Machine-learning estimates, not calculations

{"compound": "Pb(001) bonded to AlN(10−10)", "method": "ML-predicted r²SCAN+rVV10", "remark": "this method failed its lab check", "separation work [J m-2]": 0.95}
{"compound": "PdHg(101) on top of Ru(10-11)", "method": "ML-predicted r²SCAN+rVV10", "ideal work of separation (W_sep) [J m-2]": 3.32}
{"compound": "Te(10-10) on top of InS(010)", "method": "ML-predicted r²SCAN+rVV10", "ideal work of separation (W_sep) [J m-2]": 0.25}
{"compound": "Pm-3m TaIr3(111) on Fm-3m Co2MnAl(110)", "method": "ML-predicted r²SCAN+rVV10", "ideal work of separation (W_sep) [J m-2]": 4.89}
{"compound": "Na(110) on top of CoSn2(100)", "method": "ML-predicted r²SCAN+rVV10", "ideal work of separation (W_sep) [J m-2]": 1.3}
{"compound": "LaRh(001) on top of RbO(001)", "method": "ML-predicted r²SCAN+rVV10", "remark": "this method failed a lab check: work of separation", "ideal work of separation (W_sep) [J m-2]": 0.32}
{"compound": "Pm-3n Nb3Sn(110) on Fm-3m HfN(100)", "method": "ML-predicted r²SCAN+rVV10", "ideal work of separation (W_sep) [J m-2]": 3.27}
{"compound": "MgPSe3(0001) on top of CsICl2(01-12)", "method": "ML-predicted r²SCAN+rVV10", "ideal work of separation (W_sep) [J m-2]": 0.16}
{"compound": "ZrTe(10-10) on top of Pd20Te7(01-12)", "method": "ML-predicted r²SCAN+rVV10", "ideal work of separation (W_sep) [J m-2]": 1.15}
{"compound": "Pt(110) on top of YScO3(001)", "method": "ML-predicted r²SCAN+rVV10", "remark": "this method failed a lab check: work of separation", "ideal work of separation (W_sep) [J m-2]": 2.1}
{"compound": "Nb2AlC(10-10) on top of Sc2O2S(0001)", "method": "ML-predicted r²SCAN+rVV10", "remark": "this method failed a lab check: work of separation", "ideal work of separation (W_sep) [J m-2]": 1.08}
{"compound": "Fd-3m TiW(111) [bcc (111)] on P-6m2 TaN(10-11)", "method": "ML-predicted r²SCAN+rVV10", "ideal work of separation (W_sep) [J m-2]": 4.87}
{"compound": "Mo2B(001) on top of W2B(101)", "method": "ML-predicted r²SCAN+rVV10", "ideal work of separation (W_sep) [J m-2]": 6.08}
{"compound": "fcc Co(111) on top of CaF2(110)", "method": "ML-predicted r²SCAN+rVV10", "remark": "this method failed a lab check: work of separation", "ideal work of separation (W_sep) [J m-2]": 0.59}
{"compound": "Pd3Te2(010) on top of LaLuO3(001)", "method": "ML-predicted r²SCAN+rVV10", "remark": "this method failed a lab check: work of separation", "ideal work of separation (W_sep) [J m-2]": 1.04}
{"compound": "LaAsTe(101) on top of ZnGa2O4(100)", "method": "ML-predicted r²SCAN+rVV10", "ideal work of separation (W_sep) [J m-2]": 1.34}
{"compound": "AlGaAs2(100) [zincblende (110)] on top of Th2N2Te(101)", "method": "ML-predicted r²SCAN+rVV10", "ideal work of separation (W_sep) [J m-2]": 0.77}
{"compound": "FeAl6(111) on top of ZrRu(100)", "method": "ML-predicted r²SCAN+rVV10", "ideal work of separation (W_sep) [J m-2]": 4.88}
{"compound": "AlGaN2(010) [wurtzite (10-10)] on top of CaPtO3(010)", "method": "ML-predicted r²SCAN+rVV10", "ideal work of separation (W_sep) [J m-2]": 1.21}
{"compound": "Hf3Si2(100) on top of Cu(110)", "method": "ML-predicted r²SCAN+rVV10", "ideal work of separation (W_sep) [J m-2]": 3.82}
{"compound": "YB6(110) on top of TaC(100)", "method": "ML-predicted r²SCAN+rVV10", "ideal work of separation (W_sep) [J m-2]": 2.2}
{"compound": "NbB2(0001) on top of Co2FeGa(111)", "method": "ML-predicted r²SCAN+rVV10", "ideal work of separation (W_sep) [J m-2]": 5.3}
{"compound": "I-42d MgGeAs2(110) on R3m BaTiO3(11-20)", "method": "ML-predicted r²SCAN+rVV10", "ideal work of separation (W_sep) [J m-2]": 1.19}
{"compound": "NiAl(110) on top of TiO(201)", "method": "ML-predicted r²SCAN+rVV10", "ideal work of separation (W_sep) [J m-2]": 2.32}
{"compound": "HoHg(110) on top of PbSe(110)", "method": "ML-predicted r²SCAN+rVV10", "remark": "this method failed a lab check: work of separation", "ideal work of separation (W_sep) [J m-2]": 1.6}
{"compound": "NiSi(001) on top of NbAs(001)", "method": "ML-predicted r²SCAN+rVV10", "ideal work of separation (W_sep) [J m-2]": 4.01}
{"compound": "LuIr2(111) on top of VRh3(100)", "method": "ML-predicted r²SCAN+rVV10", "ideal work of separation (W_sep) [J m-2]": 5.04}
{"compound": "PdHg(101) on top of Mo3B2(100)", "method": "ML-predicted r²SCAN+rVV10", "ideal work of separation (W_sep) [J m-2]": 2.97}
{"compound": "NiAl(110) on top of RbErO2(0001)", "method": "ML-predicted r²SCAN+rVV10", "remark": "this method failed a lab check: work of separation", "ideal work of separation (W_sep) [J m-2]": 0.35}
{"compound": "Nb3Sn(110) on top of GaF3(01-12)", "method": "ML-predicted r²SCAN+rVV10", "remark": "this method failed a lab check: work of separation", "ideal work of separation (W_sep) [J m-2]": 1.91}
{"compound": "ScNbO4(110) on top of KI(100)", "method": "ML-predicted r²SCAN+rVV10", "ideal work of separation (W_sep) [J m-2]": 0.33}
{"compound": "Hf(0001) on top of β-W(110)", "method": "ML-predicted r²SCAN+rVV10", "ideal work of separation (W_sep) [J m-2]": 4.91}